Machine-learning estimates, not calculations

A Co_{i}-Pd_{C} pair in 4H-silicon carbide was studied in estimated hybrid DFT (HSE06), where its pair binding energy (energy released on pairing) for neutral pair from neutral constituents equals 2.03 eV.
The Al–vacancy pair moving on the Si sublattice in orthorhombic NiSi (nickel monosilicide) (Pnma) (orthorhombic) was studied in ML-estimated DFT (r2SCAN), where its migration barrier equals 1.61 eV.
A Mo_{Zr}-In_{Zr} pair in monoclinic zirconia (P21/c) was studied in estimated hybrid DFT (HSE06) (remark: shallow levels aren't counted), where its acceptor level (0/-1) above Ev equals 3.48 eV.
Within ML-predicted hybrid DFT (HSE06), an O_{F}-Nb_{Ca} pair in cubic calcium fluoride is found to have a pair binding energy (energy released on pairing) for (Nb_{Ca}-O_{F})⁻² formed from Nb_{Ca}⁻¹ + O_{F}⁻¹ of 0.04 eV.
Re on Ga's site next to a vacancy of Ga in zinc-blende GaSb (F-43m) was studied in surrogate hybrid DFT (HSE06) (remark: shallow levels aren't counted), where its double acceptor level (-1/-2) below Ec equals 0.1 eV.
An O_{i}-Li_{i} pair in α-quartz silica was studied in ML-hybrid DFT (HSE06), where its pair binding energy (energy released on pairing) for (Li_{i}-O_{i})⁻¹ formed from Li_{i}⁺¹ + O_{i}⁻² equals 3.05 eV.
The Te–vacancy pair moving on the O sublattice in monoclinic Al2O3 (alumina) (C2/m) (θ-phase, q = +1) was studied in estimated DFT (r2SCAN), where its migration barrier equals 3.55 eV.
Within surrogate hybrid DFT (HSE06), a Te_{O}-La_{Hf} pair in m-hafnium oxide is found to have a pair binding energy (energy released on pairing) for (La_{Hf}-Te_{O})⁺³ formed from La_{Hf}⁻¹ + Te_{O}⁺⁴ of 1.62 eV.
Within estimated hybrid DFT (HSE06), a P_{Zn}-Cl_{O} pair in wurtzite zinc oxide (P63mc) is found to have a pair binding energy (energy released on pairing) for (Cl_{O}-P_{Zn})⁺² formed from Cl_{O}⁺¹ + P_{Zn}⁺¹ of -0.47 eV.
A Si_{O}-Mg_{Ti} pair in rutile (titanium dioxide) was studied in estimated hybrid DFT (HSE06) (remark: shallow levels aren't counted), where its transition level (+4/+2) above Ev equals 2.12 eV.
Within surrogate hybrid DFT (HSE06), C on O's site next to interstitial Ni in bixbyite In2O3 (Ia-3) is found to have a pair binding energy (energy released on pairing) for Fermi level at the host's own trapped hole's level of -4.03 eV.
A N_{i}-Fe_{Si} pair in zircon-type ZrSiO4 was studied in ML-estimated hybrid DFT (HSE06) (remark: shallow levels aren't counted), where its double acceptor level (-1/-2) above Ev equals 3.83 eV.
Within ML-hybrid DFT (HSE06), a Mn_{i}-Bi_{Si} pair in diamond cubic silicon is found to have a pair binding energy (energy released on pairing) for neutral pair from neutral constituents of 0.44 eV.
A Mn_{Al}-Ga_{Al} pair in wurtzite aluminum nitride was studied in surrogate hybrid DFT (HSE06), where its pair binding energy (energy released on pairing) for (Ga_{Al}-Mn_{Al})⁰ formed from Ga_{Al}⁰ + Mn_{Al}⁰ equals 0.01 eV.
The Mo–vacancy pair moving on the Ga sublattice in monoclinic Ga2O3 (gallium oxide) (C2/m) (β-phase, q = -2) was studied in ML-DFT (r2SCAN), where its migration barrier equals 2.43 eV.
Within ML-estimated hybrid DFT (HSE06), Ta on Ga's site next to interstitial K in zinc-blende GaAs (F-43m) (remark: shallow levels aren't counted) is found to have a triple donor level (+3/+2) below Ec of 1.05 eV.
Within estimated hybrid DFT (HSE06), an In_{O}-Hf_{In} pair in monoclinic InGaZnO4 (IGZO) (P2/m) (chemically ordered alloy) is found to have a pair binding energy (energy released on pairing) for (Hf_{In}-In_{O})⁺⁶ formed from Hf_{In}⁺¹ + In_{O}⁺⁵ of -1.1 eV.
Bromine on the arsenic site paired with chromium at an interstitial site in CuAu-I ordered In0.5Ga0.5As (P-4m2, No. 115) (atomically ordered alloy) was studied in ML-estimated hybrid DFT (HSE06), where its pair binding energy (energy released on pairing) for (Br_{As}-Cr_{i})⁺¹ formed from Br_{As}⁺² + Cr_{i}⁺¹ + 2 e⁻ equals -0.01 eV.
A La_{Sn}-As_{O} pair in α-tin monoxide was studied in estimated hybrid DFT (HSE06), where its pair binding energy (energy released on pairing) for Fermi level in the middle of the gap equals 0.44 eV.
A Na_{i}-S_{C} pair in diamond (carbon) was studied in ML-hybrid DFT (HSE06), where its pair binding energy (energy released on pairing) for (S_{C}-Na_{i})⁻¹ formed from S_{C}⁻¹ + Na_{i}⁺¹ + e⁻ equals 3.01 eV.
Vanadium migration by the interstitial mechanism in Si3N4 (P63/m) (β-phase, charge +1) was studied in ML-DFT (r2SCAN), where its migration barrier equals 0.6 eV.
Within surrogate hybrid DFT (HSE06), a Be_{i}-Si_{O} pair in monoclinic HfZrO4 (HZO) (Pc) (chemically ordered alloy) (remark: shallow levels aren't counted) is found to have a transition level (-2/-4) above Ev of 5.52 eV.
Within ML-hybrid DFT (HSE06), a Sb_{Si}-Mg_{Si} pair in zinc-blende SiGe (F-43m) (chemically ordered alloy) is found to have a pair binding energy (energy released on pairing) for (Mg_{Si}-Sb_{Si})⁰ formed from Mg_{Si}⁻¹ + Sb_{Si}⁺¹ of 0.32 eV.
F_{i} diffusion in cubic Y2O3 (yttrium oxide) (Ia-3) (bixbyite, q = +1) was studied in surrogate hybrid DFT (HSE06), where its migration barrier equals 2.41 eV.
A Li_{i}-V_{P} pair in zinc-blende indium phosphide (F-43m) was studied in ML-predicted hybrid DFT (HSE06) (remark: shallow levels aren't counted), where its transition level (+2/0) above Ev equals 0.79 eV.
Within ML-hybrid DFT (HSE06), a Fe_{i}-C_{Ga} pair in wurtzite gallium nitride is found to have a pair binding energy (energy released on pairing) for (C_{Ga}-Fe_{i})⁰ formed from C_{Ga}⁺¹ + Fe_{i}⁰ + e⁻ of 1.57 eV.
Zn_{i} diffusion in orthorhombic Si2N2O (disilicon dinitride oxide) (Cmc21) (orthorhombic, q = +1) was studied in estimated DFT (r2SCAN), where its migration barrier equals 0.4 eV.
Within ML-estimated hybrid DFT (HSE06), a La_{Cu}-In_{Cu} pair in cubic Cu2O (cuprous oxide) (Pn-3m) (remark: shallow levels aren't counted) is found to have a donor level (+1/0) above Ev of 1.51 eV.
Zr on Ge's site next to interstitial Na in α-quartz GeO2 (P3121) was studied in ML-estimated hybrid DFT (HSE06), where its pair binding energy (energy released on pairing) for Fermi level at the host's own trapped hole's level equals 0.03 eV.
A Cu_{i}-Si_{W} pair in 2H-tungsten disulfide (P63/mmc) was studied in ML-predicted hybrid DFT (HSE06), where its pair binding energy (energy released on pairing) for neutral pair from neutral constituents equals 1.87 eV.
Interstitial vanadium paired with a missing Sn atom in rutile tin dioxide was studied in ML-estimated hybrid DFT (HSE06) (remark: shallow levels aren't counted), where its double donor level (+2/+1) above Ev equals 1.03 eV.
Within surrogate hybrid DFT (HSE06), a Nb_{B}-Na_{B} pair in cubic boron arsenide (F-43m) (remark: shallow levels aren't counted) is found to have an acceptor level (0/-1) above Ev of 1.27 eV.